Estimates from a network trained on simulations.

| Crystal | Space group | System | Functional | Remark | Result |
|---|---|---|---|---|---|
| Cr3Ta on an amorphous Al2O3 substrate | - | - | ML-r²SCAN | a learned potential made the glass; this method failed a lab check | metal gate effective work function 3.98 eV |
| Ca2GeSiN4 | No. 82 | Ti on the Ge site (Ti_Ge) | ML-r²SCAN with HSE06 band edges | further charges may be stable | acceptor level (0/−) above E_v 4.09 eV |